## Zn2Mo3O8 in #186, point defect V_Zn
ML-HSE results
remark: further charges may be stable
acceptor level (−1/0) above Ev: 1.03 eV

## dicobalt germanide in #225
ML-LDA results
predicted E_gap: 0.00 eV

## Yb2PtAl in #123, (102) slab
ML-r²SCAN+rVV10 results
work function φ: 3.32 eV

## Na3AlTe3 in #15, (11-1) slab
ML-r²SCAN results
ionisation energy: 4.71 eV

## EuNi4B in #160
ML-r²SCAN, quasi-harmonic to first order results
direction-averaged linear expansion coefficient αL(300 K) computed with the r2SCAN functional: 10.8 10⁻⁶/K

## HfTa3B4 in #25, neutral point defect V_B, B-rich chemical potentials
ML-r²SCAN results
energy of formation: 2.56 eV

## BaO-terminated cubic perovskite-type BaSnO3(001) covered by Al(001)
ML-r²SCAN+rVV10 with HSE06 band edges results
Schottky barrier Φn: -0.70 eV

## Sr3BiO4S3 in Amm2
ML-r²SCAN results
static dielectric constant: 17.5

## TiSb deposited on AlGaAs2(001)
ML-r²SCAN results
γ_int: 0.59 J/m2

## PdHfO4 in #186
ML-r²SCAN results
remark: without LO-TO splitting
highest Γ-point phonon frequency: 725 cm⁻¹

## CrPd6In in #123
ML-r²SCAN results
plasma frequency: 3.48 eV

## CuPd(110) on YAlO3(100) (orthorhombic perovskite structure)
ML-r²SCAN+rVV10 with HSE06 band edges results
Schottky barrier Φn: 3.72 eV

## Ga2O3(11−20) (corundum type) covered by Cu(111)
ML-r²SCAN+rVV10 results
remark: this method failed a lab check
ideal work of separation (W_sep): 1.26 J/m2

## amorphous (SiO2)0.6(Y2O3)0.15(B2O3)0.1(ZrO2)0.15
ML-r²SCAN with HSE06's shift results
remark: a learned potential made the glass; this method failed a lab check
predicted Tauc bandgap Eg: 5.93 eV

## monolayer TiS3 on NbC(100)
ML-r²SCAN+rVV10 with HSE06 band edges results
remark: this method failed a lab check
Schottky barrier Φn: 0.11 eV

## YSc2ZnN in #129
ML-r²SCAN results
shear modulus of elasticity: 69 GPa